Surrogate-model predictions

We ran ML-predicted r2SCAN+rVV10 on Pm-3m VIr3(111) on I4/mmm TiH2(101) and found that its work of separation is 3.69 J/m².

We ran ML-predicted r2SCAN+rVV10 on the Ti3Al(20-21)/CuGaSe2(103) interface (remark: this method failed a lab check: work of separation) and found that its work of separation is 2.76 J/m².

When the AlP(110)/RbCl(110) interface is calculated with ML-predicted r2SCAN+rVV10, the work of separation is 0.38 J/m².

We ran ML-predicted r2SCAN+rVV10 on the FeAl3Si2(100)/ThGe(100) interface and found that its work of separation is 1.79 J/m².

We ran ML-predicted r2SCAN+rVV10 on the VSi-terminated V3Si(001)/Ag(111) interface (remark: this method has passed no lab check, and failed one on pairs that react) and found that its work of separation is 2.61 J/m².

When the TaGe2(10-10)/TaSb2(10-1) interface is calculated with ML-predicted r2SCAN+rVV10, the work of separation is 1.59 J/m².

We ran ML-predicted r2SCAN+rVV10 on the NiSi2(111)/RbLuS2(0001) interface (remark: this method failed a lab check: work of separation) and found that its work of separation is 0.43 J/m².

We ran ML-predicted r2SCAN+rVV10 on Cmcm Ca3VN3(100) on P21/c TaON(100) and found that its work of separation is 1.4 J/m².

We ran ML-predicted r2SCAN+rVV10 on P42/mnm TaO2(110) on Fm-3m Cu(110) and found that its work of separation is 1.29 J/m².

When the SiTe2(10-10)/Ir2P(111) interface is calculated with ML-predicted r2SCAN+rVV10, the work of separation is 2.38 J/m².

We ran ML-predicted r2SCAN+rVV10 on the Pd4S(100)/TaS2(0001) interface and found that its work of separation is 1.6 J/m².

We ran ML-predicted r2SCAN+rVV10 on the fcc Co(111)/MnTe(10-12) interface (remark: this method failed a lab check: work of separation) and found that its work of separation is 1.72 J/m².

We ran ML-predicted r2SCAN+rVV10 on the Cu2CdSiTe4(001)/Ba2PdF6(100) interface and found that its work of separation is 0.49 J/m².

We ran ML-predicted r2SCAN+rVV10 on Pbcn V2C(010) on P4/mmm NbRu(110) and found that its work of separation is 5.05 J/m².

We ran ML-predicted r2SCAN+rVV10 on the AcH2(111)/ZrW2(111) interface and found that its work of separation is 2.49 J/m².

We ran ML-predicted r2SCAN+rVV10 on the Ti2AlC(0001)/ZrNi3(10-10) interface and found that its work of separation is 4.91 J/m².